# Learned estimates of DFT results for known or invented materials (not simulated directly)

crystal, space group, functional, estimated band gap E_g [eV]
RbMn₃TcI₃Cl₇, "P-1, #2", ML-HSE06, 2.34
La2SbO5, P-1, ML-GW (G0W0@r²SCAN), 4.24
Na₅Ge₁₅As₅P₆F₄, "P1, #1", ML-DD-RSH-CAM with spin-orbit coupling, 1.47
CuCdAuSiS₄, "I-4, #82", ML-HSE06, 1.84